Machine-learning estimates, not calculations

With surrogate r2SCAN, we obtain for migration of the Sb_B–V_B pair in zinc-blende BAs (charge state +1) a migration barrier of 4.33 eV.